Ba₂TiO₄(001) on trigonal SiO₂(101̄1), coincidence cell 2 by ML-r2SCAN+rVV10 (remark: this method failed a lab check) → work of separation W_sep 2.13 J/m2